Estimates for ideal, clean interfaces

We ran ML-predicted r2SCAN+rVV10 on a RbTmO2(10-14)/SiO2(100) (I-42d) stack and found that its work of separation is 1.76 J/m².
We ran ML-predicted r2SCAN+rVV10 on Im-3m Nb(111) on Pm-3m HfRu(100) and found that its work of separation is 5.04 J/m².
When a Hf5Si3(0001)/CrGeTe3(0001) stack is calculated with ML-predicted r2SCAN+rVV10 (remark: this method failed a lab check: work of separation), the work of separation is 1.69 J/m².
We ran ML-predicted r2SCAN+rVV10 on a Li2Te(110)/RbO(011) stack and found that its work of separation is 0.28 J/m².
When an Al(110)/AgYTe2(100) stack is calculated with ML-predicted r2SCAN+rVV10 (remark: this method failed a lab check: work of separation), the work of separation is 0.93 J/m².
When P63/mmc CuAlO2(11-20) on R-3m Sr2NI(10-14) is calculated with ML-predicted r2SCAN+rVV10, the work of separation is 0.97 J/m².
We ran ML-predicted r2SCAN+rVV10 on Imm2 Cu2SnTe3(101) on R-3m YOF(01-12) (remark: this method failed a lab check: work of separation) and found that its work of separation is 0.46 J/m².
We ran ML-predicted r2SCAN+rVV10 on P63/mmc Co(10-11) on P4/mmm MnPt(101) and found that its work of separation is 4.06 J/m².
We ran ML-predicted r2SCAN+rVV10 on a La(111) coating on ZnTiO3(0001) (remark: this method failed a lab check: a work of adhesion's change between two substrates) and found that its work of separation is 2.21 J/m².
We ran ML-predicted r2SCAN+rVV10 on Pm-3m HoTl(110) on Pnnm CrB4(001) and found that its work of separation is 3.11 J/m².
We ran ML-predicted r2SCAN+rVV10 on Pnma Co2Si(100) on P6/mmm YSi2(10-11) and found that its work of separation is 3.86 J/m².
We ran ML-predicted r2SCAN+rVV10 on P-6m2 TaN(10-10) on P42/mnm ZnF2(110) (remark: this method failed a lab check: work of separation) and found that its work of separation is 0.96 J/m².
When a CaTe(100)/trigonal GeO2(01-11) stack is calculated with ML-predicted r2SCAN+rVV10, the work of separation is 1.37 J/m².
When an AlSb(111)B/CaI2(0001) stack is calculated with ML-predicted r2SCAN+rVV10, the work of separation is 0.17 J/m².
We ran ML-predicted r2SCAN+rVV10 on a Nb3Si(100)/tetragonal ZrO2(001) stack (remark: this method failed a lab check: work of separation) and found that its work of separation is 2.28 J/m².
When Pm-3m ZrRh3(100) on Fd-3m La2Sn2O7(100) is calculated with ML-predicted r2SCAN+rVV10 (remark: this method failed a lab check: work of separation), the work of separation is 2.22 J/m².
When Pm-3m TbZn(111) on Pm-3m SrMg(110) is calculated with ML-predicted r2SCAN+rVV10, the work of separation is 1.53 J/m².
We ran ML-predicted r2SCAN+rVV10 on a Pt2Te3(0001)/rhombohedral InSe(0001) stack (remark: this method failed a lab check: work of separation) and found that its work of separation is 0.3 J/m².
When a MgO(100)/KPrS2(10-14) stack is calculated with ML-predicted r2SCAN+rVV10, the work of separation is 0.41 J/m².
When a SrPd5(11-21)/Mg2SiO4(010) stack is calculated with ML-predicted r2SCAN+rVV10 (remark: this method failed a lab check: work of separation), the work of separation is 1.47 J/m².
We ran ML-predicted r2SCAN+rVV10 on Cmcm ZrSi2(001) on P-3m1 BaMg2P2(0001) (remark: this method failed a lab check: work of separation) and found that its work of separation is 1.02 J/m².
When a Cd(0001) coating on diamond-type C(001) is calculated with ML-predicted r2SCAN+rVV10 (remark: this method failed its lab check), the work of separation is 1.28 J/m².
We ran ML-predicted r2SCAN+rVV10 on a Pd2B(010)/Co2FeAl(110) stack and found that its work of separation is 3.43 J/m².
We ran ML-predicted r2SCAN+rVV10 on a MgB2(10-11)/TaB2(0001) stack and found that its work of separation is 4.14 J/m².
When a CaAg(010)/Ir3Si(101) stack is calculated with ML-predicted r2SCAN+rVV10, the work of separation is 2.8 J/m².
When a BaAgSb(0001)/ZnTe(111)A stack is calculated with ML-predicted r2SCAN+rVV10, the work of separation is 0.37 J/m².
We ran ML-predicted r2SCAN+rVV10 on a Pt3Te4(0001)/MnPS3(001) stack (remark: this method failed a lab check: work of separation) and found that its work of separation is 0.27 J/m².
When a Ti2O(10-10)/VNi3(001) stack is calculated with ML-predicted r2SCAN+rVV10, the work of separation is 5.33 J/m².
We ran ML-predicted r2SCAN+rVV10 on a Nb3Te(100)/Ca2PI(0001) stack (remark: this method failed a lab check: work of separation) and found that its work of separation is 0.42 J/m².
We ran ML-predicted r2SCAN+rVV10 on Pmmn Ag3Sn(021) on Fm-3m Cu(100) and found that its work of separation is 2.35 J/m².
We ran ML-predicted r2SCAN+rVV10 on a Ru(10-10)/PbClF(001) stack (remark: this method failed a lab check: work of separation) and found that its work of separation is 0.94 J/m².
When a Ta2N(0001)/Ti3O(0001) stack is calculated with ML-predicted r2SCAN+rVV10, the work of separation is 7.18 J/m².